Estimated by a model fitted to DFT

Formula & Symmetry & System & Method & Remark & Result \\
\hline
AlN & - & H_i-Ti_Al associate & ML-estimated HSE & shallow levels aren't counted & transition level above valence band (0/-1) 4.36 eV \\
Si2N2O & Cmc21 & I on N's site next to Sc on Si's site & estimated HSE & shallow levels aren't counted & transition level above valence band (-1/-3) 6.6 eV \\
α-quartz GeO2 & P3121, No. 152 & Y_Ge-Nb_Ge associate & ML-predicted HSE & shallow levels aren't counted & transition level above valence band (+2/+1) 0.7 eV \\
alpha-Al2O3 & R-3c, No. 167 & Y_Al-Ni_Al associate & surrogate HSE & shallow levels aren't counted & transition level above valence band (0/-1) 2.17 eV \\
rhombohedral LaAlO3 & - & Fe_i-Ca_Al associate & estimated HSE & shallow levels aren't counted & transition level above valence band (0/-1) 4.12 eV \\
hexagonal La2O3 & - & Fe_i-Nb_La associate & ML-predicted HSE & shallow levels aren't counted & transition level above valence band (+4/+3) 2.38 eV \\
GaN & - & Va_N-In_Ga associate & surrogate HSE & shallow levels aren't counted & transition level above valence band (+2/+1) 0.21 eV \\
4H-SiC & P63mc & As on C's site next to N on C's site & estimated HSE & shallow levels aren't counted & transition level above valence band (+2/0) 2.73 eV \\
tetragonal SrTiO3 & I4/mcm, No. 140 & N_i-F_i associate & ML-HSE & shallow levels aren't counted & transition level above valence band (0/-1) 1.97 eV \\
anatase TiO2 & - & Lu_Ti-In_Ti associate & ML-HSE & shallow levels aren't counted & transition level above valence band (+1/0) 0.72 eV \\
cubic diamond (C) & - & Na_i-Va_C associate & ML-estimated HSE & shallow levels aren't counted & transition level above valence band (0/-1) 2.44 eV \\
bixbyite In2O3 & - & S_O-Cl_O associate & ML-HSE & shallow levels aren't counted & transition level above valence band (+3/+1) 1.3 eV \\
ZnTe & - & Y_Zn-C_Zn associate & ML-predicted HSE & shallow levels aren't counted & transition level above valence band (+3/+1) 0.46 eV \\
monoclinic HfO2 & P21/c & Nb on Hf's site next to P on Hf's site & ML-predicted HSE & shallow levels aren't counted & transition level above valence band (0/-1) 4.06 eV \\
alpha-quartz SiO2 & - & Sb_Si-F_O associate & ML-estimated HSE & shallow levels aren't counted & transition level above valence band (0/-2) 6.64 eV \\
MgO & Fm-3m & In on Mg's site next to interstitial H & estimated HSE & shallow levels aren't counted & transition level above valence band (+2/0) 4.18 eV \\
zinc blende SiGe & - & Pt_Si-P_Ge associate, an ordered alloy & ML-predicted HSE & shallow levels aren't counted & transition level above valence band (0/-1) 0.69 eV \\
m-ZrO2 & - & Sn_Zr-Hf_Zr associate & surrogate HSE & shallow levels aren't counted & transition level above valence band (0/-2) 4.18 eV \\
Si & - & C_i-Ag_Si associate & surrogate HSE & shallow levels aren't counted & transition level above valence band (+1/0) 0.27 eV \\
CdTe & - & N_i-F_i associate & estimated HSE & shallow levels aren't counted & transition level above valence band (+1/0) 0.25 eV \\
rutile SnO2 & P42/mnm, No. 136 & Si_Sn-Al_Sn associate & ML-HSE & shallow levels aren't counted & transition level above valence band (+2/+1) 0.07 eV \\
HfZrO4 & Pc, No. 7 & Ta_Zr-K_Zr associate, an ordered alloy & ML-predicted HSE & shallow levels aren't counted & transition level above valence band (0/-2) 1.62 eV \\
wurtzite BeO & - & beryllium-site hafnium adjacent to beryllium-site silver & ML-predicted HSE & shallow levels aren't counted & transition level above valence band (-3/-4) 9.56 eV \\
2H-MoS2 & P63/mmc, No. 194 & Va_Mo-Be_Mo associate & ML-estimated HSE & shallow levels aren't counted & transition level above valence band (0/-1) 0.25 eV \\
hafnon (HfSiO4) & - & In_Hf-C_O associate & ML-predicted HSE & shallow levels aren't counted & transition level above valence band (0/-1) 3.34 eV \\
cubic ZnS & - & Cl_i-C_i associate & ML-predicted HSE & shallow levels aren't counted & transition level above valence band (0/-1) 1.69 eV \\
h-BN & P63/mmc & Y on B's site next to interstitial Mn & estimated HSE & shallow levels aren't counted & transition level above valence band (+2/+1) 1.89 eV \\
GaP & - & Va_P-Be_Ga associate & ML-HSE & shallow levels aren't counted & transition level above valence band (-1/-2) 1.73 eV \\
beta-Ga2O3 & C2/m, No. 12 & O_i-Cu_Ga associate & estimated HSE & shallow levels aren't counted & transition level above valence band (0/-1) 2.21 eV \\
2H-WSe2 & P63/mmc, No. 194 & Ni_W-Ni_W associate & ML-predicted HSE & shallow levels aren't counted & transition level above valence band (-1/-2) 0.94 eV \\
Ge & - & Be_i-Sn_Ge associate & ML-estimated HSE & shallow levels aren't counted & transition level above valence band (+2/0) 0.33 eV \\
AlAs & - & As_i-B_Al associate & surrogate HSE & shallow levels aren't counted & transition level above valence band (0/-1) 1.08 eV \\